Estimated by a model fitted to DFT

{"formula": "monoclinic ZrO2", "sg": "P21/c", "case": "C interstitial paired with the Si_Zr substitutional defect at nearest-neighbour distance", "xc": "ML-predicted HSE06", "binding energy associated with Si_Zr(0) + C_i(+2) → Si_Zr–C_i(+2) [eV]": 2.58}
{"formula": "monoclinic HfO2", "case": "complex of a single O vacancy and the P-on-O substitution at nearest-neighbour separation", "xc": "ML-predicted HSE06", "neutral complex dissociation energy [eV]": 2.7}
{"formula": "α-Al2O3", "sg": "R-3c", "case": "N-on-O substitution immediately neighbouring the Sn-on-Al substitution", "xc": "ML-predicted HSE06", "remark": "shallow levels aren't counted", "transition level above valence band (+2/+1) [eV]": 0.86}
{"formula": "4H-SiC", "case": "S at a site normally held by C and a single Ru atom replacing C on neighbouring sites", "xc": "ML-HSE06", "complex binding energy, Ru_C(0) + S_C(+2) → Ru_C–S_C(+2) [eV]": 0.24}
{"formula": "wurtzite GaN", "case": "La occupying one Ga site adjacent to interstitial Li", "xc": "ML-predicted HSE06", "E_B (neutral) [eV]": 0.19}